Calculated results with some random noise added

Task: estimate the approximate HSE06 result for one O atom in an interstitial position immediately neighbouring an interstitial O atom in monoclinic Ga2O3.
Answer: binding energy evaluated at mid-gap 0.36 eV

Task: estimate the approximate HSE06 result for a nearest-neighbor pair of a P_N substitution and C on the N site in wurtzite GaN.
Answer: energy of the +1/0 transition above the valence band top 1.24 eV

Q: What does approximate HSE06 give for O at a site normally held by N and a single N interstitial side by side in wurtzite AlN (remark: O_N–N_i(+2) is lower with its parts further apart; the host may rearrange around O_N–N_i(+2); the host may rearrange around O_N–N_i(+1))?
A: The transition level above valence band (+2/+1) is 0.96 eV.

Task: estimate the approximate HSE06 result for a nearest-neighbor pair of a vacancy on the Zn site and an In_Zn substitution in zinc-blende ZnSe (remark: the host may rearrange around In_Zn–v_Zn(+1)).
Answer: +1/0 level relative to the VBM -0.13 eV

Q: What does approximate HSE06 give for the O_C-F_i complex in 4H-SiC?
A: The +1/0 ionization level above the VBM is 2.83 eV.

Task: estimate the approximate HSE06 result for P on Si's site next to interstitial H in zinc-blende SiGe (an ordered alloy) (remark: P_Si(+1) can rearrange into a lower defect).
Answer: binding energy with the Fermi level at mid-gap -0.03 eV

Task: estimate the approximate HSE06 result for Si on La's site next to Sr on La's site in hexagonal La2O3.
Answer: energy of the 0/-2 transition above the valence band top 5.02 eV

Q: What does approximate HSE06 give for mobile interstitial H in the +1 charge state in quartz-type GeO2?
A: The rate-limiting migration barrier (in all three dimensions) is 0.13 eV.

Q: What does approximate HSE06 give for the C_Si-V_Si complex in quartz (SiO2) [P3221] (remark: C_Si–v_Si(0) may not be converged; C_Si–v_Si can rearrange into a lower defect)?
A: The binding energy associated with C_Si(0) + v_Si(0) → C_Si–v_Si(0) is 0.85 eV.

Q: What does approximate HSE06 give for a N vacancy in hexagonal BN?
A: The 0/-1 transition level relative to the CBM (downward) is 0.81 eV.

Q: What does approximate HSE06 give for an oxygen atom at an interstitial site in monoclinic ZrO2 [P21/c]?
A: The 0/-2 level, VBM-referenced is 2.24 eV.

Task: estimate the approximate HSE06 result for Al on the Sc site next to a Zr_Sc substitution in bixbyite Sc2O3.
Answer: binding energy (positive if they attract) (between neutral defects) 0 eV

Task: estimate the approximate HSE06 result for P_N + V_N complex in the +1 charge state in Si3N4 [P63/m] (β-phase) (remark: At the highest saddle the closed shell isn't the lowest electronic state).
Answer: diffusion barrier (along [0 0 1]) 5.43 eV

Q: What does approximate HSE06 give for the Si_Hf-Zr_Hf complex in monoclinic HfO2 [P21/c] (remark: some electrons of Si_Hf–Zr_Hf(-2) may be the host's own; some electrons of Si_Hf(-2) may be the host's own)?
A: The binding energy of the pair in charge state -2 is -0.04 eV.

Q: What does approximate HSE06 give for Si at a site normally held by Y next to the Ge_Y substitutional defect in bixbyite Y2O3?
A: The 0/-2 thermodynamic level (from VBM) is 5.14 eV.

Q: What does approximate HSE06 give for a single O interstitial next to Ge at a site normally held by Si in silicon?
A: The binding energy associated with Ge_Si(0) + O_i(0) → Ge_Si–O_i(0) is -0.09 eV.